Within ML-DFT-r2SCAN, I dissolved in Cu at 850 K is found to have a free energy of segregation to grain boundaries of -1.26 eV.
Ti on Ta's site in Li3TaS4 (P-43m) was studied in ML-r2SCAN+rVV10 with HSE06 band edges (remark: further charges may be stable), where its transition level above valence band (0/-1) equals 1.18 eV.
Within ML-r2SCAN+rVV10, Pm-3m YZn(100) on Pm-3m VTc(110) (remark: this method failed a lab check) is found to have a work of separation of 3.68 J/m².
the interface of Ge with Zn₀.₈₇₅Cd₀.₁₂₅S₀.₅Se₀.₃₁₂₅Te₀.₁₈₇₅, coherently strained to (001)-oriented Si was studied in ML-HSE06 + spin-orbit coupling (remark: this method failed a lab check), where its hole barrier from the first layer into the second equals 1.37 eV.
Within ML-r2SCAN and r2SCAN+rVV10, orthorhombic ordered Hg₀.₅Zn₀.₅Se (No. 31) is found to have an electronic permittivity of 9.1.
Within ML-r2SCAN+rVV10, monoclinic Mn₂Be₁₃Te₁₄(001) (No. 11) is found to have an ionization potential of 4.69 eV.
Within ML-r2SCAN+rVV10, the Ir(110)/single-layer ZrSe₂ junction is found to have a unrelaxed work of separation of 1.85 J/m².
tetragonal UMgAsN(130) (No. 83) was studied in ML-DFT-r2SCAN, where its work function equals 3.38 eV.
monoclinic W₈Mo₂Fe(31-1) (No. 12) was studied in ML-DFT-r2SCAN, where its surface energy equals 3.37 J/m2.
Within ML-DFT-r2SCAN, a neutral O vacancy defect (Vac_{O}) in monoclinic N₂Mo₂O₁₁ (No. 11) (O-rich) is found to have a formation energy of 0.78 eV.
Within ML-HSE06 on a learned potential's paths, migration of the Ba vacancy in monoclinic BaBiBSe₄ (No. 12) (ion charge: 2, path: the easiest) is found to have a migration barrier of 0.85 eV.
Within ML-r2SCANh, monoclinic Rb₂KYbF₆ (No. 14) is found to have an estimated band gap of 3.64 eV.
Within ML-r2SCAN+rVV10 with HSE06 band edges, RuAl(110)/orthorhombic perovskite-type CaZrO₃(001) is found to have an electron barrier of 1.88 eV.
Cd and Sn on each other's sites in triclinic CdSn₂O₅ (No. 2) (charge: 0) was studied in ML-DFT-r2SCAN, where its energy to exchange two nearby atoms equals 1.00 eV.
Within ML-DFT-HSE06, Se replacing O (Se_{O}) in monoclinic C₉H₇NO₄Zn (No. 15) (remark: further charges may be stable) is found to have a transition level above valence band (+1/0) of 0.79 eV.
Within ML-DFT-r2SCAN, cubic GdVO₂ (No. 227) is found to have a formation energy of -2.72 eV/atom.
a-ZrO₂–Ta₂O₅–Al₂O₃ (65.8 mol% ZrO₂, 20.1 mol% Ta₂O₅, 14.1 mol% Al₂O₃) was studied in ML-r2SCAN with HSE06's shift (remark: a learned potential made the glass; this method failed a lab check), where its estimated Tauc gap equals 4.93 eV.
rhombohedral Y₃AsSe₃ (No. 161) was studied in ML-r2SCAN+rVV10, where its estimated band gap equals 1.05 eV.
cubic Al₃N₄H₃ (No. 225) was studied in ML-DFT-r2SCAN, where its bulk modulus equals 141 GPa.
Within ML-DFT-HSE06, monoclinic Al₂Zr₂O₇ (No. 15) is found to have a static dielectric constant of 9.6.
A dilute In solute in fcc copper was studied in ML-DFT-r2SCAN, where its heat of solution from its element equals 0.38 eV.
Within ML-HSE06 + spin-orbit coupling, Al0.0625Ga0.9375As0.5Sb0.5/InAs0.625P0.375 on InP(001) (remark: this method failed a lab check) is found to have a hole barrier from the first layer into the second of 0.40 eV.
Rb2P2S6 (P3) (at 300 K) was studied in ML-DFT-r2SCAN, where its isotopically pure lattice thermal conductivity equals 0.55 W/(m K).
Within ML-DFT-r2SCAN, monoclinic ordered SnSe₀.₅S₁.₅ (No. 4) is found to have an electronic permittivity by r2SCAN of 7.15.
Within ML-r2SCAN+rVV10, tetragonal Ti₂Zn (No. 139) is found to have a formation energy of -0.18 eV/atom.
Within ML-DFT-r2SCAN, potassium in hexagonal close-packed cobalt at 750 K is found to have a free energy of segregation to grain boundaries of -1.73 eV.
ZnO(0001) covered by TiNi₃ was studied in ML-DFT-r2SCAN, where its interface energy equals -0.39 J/m².
Within ML-r2SCAN+rVV10 with HSE06 band edges, an As vacancy defect (Vac_{As}) in monoclinic AsTeS (No. 12) (in the growth that favours it most) (remark: further charges may be stable) is found to have a formation energy with Fermi level in mid gap of 0.28 eV.
tetragonal ZnSnAs₂(110) with a cubic CaO(100) overlayer was studied in ML-r2SCAN+rVV10 with HSE06 band edges, where its valence offset (film less substrate) equals -1.86 eV.
Ho4Ga2AlSi2 (C2/m) was studied in ML-DFT-r2SCAN, where its formation energy equals -0.72 eV/atom.
Within ML-r2SCAN+rVV10, rhombohedral Ca₃NiO₄(01-15) (No. 167) is found to have a surface energy of 1.28 J/m2.
Within ML-r2SCAN+rVV10, monoclinic LuScSiO₅ (No. 14) is found to have a formation energy of -3.64 eV/atom.